Crystal  Theory  Remark  Density [g/cm³]
amorphous Al51Ta34Si15 oxide  ML-r²SCAN+rVV10  a learned potential made the glass  4.97
amorphous Co₀.₆₄Ta₀.₃₂Ti₀.₀₄  ML-r2SCAN meta-GGA  a learned potential made the glass  12.35
amorphous Y₀.₄₂Sr₀.₃₁Al₀.₂₇O₁.₃₄  ML-r²SCAN+rVV10  a learned potential made the glass  4.42
amorphous Zr₀.₆₆Ti₀.₂₄Y₀.₁O₁.₉₅  ML-r²SCAN+rVV10  a learned potential made the glass  5.16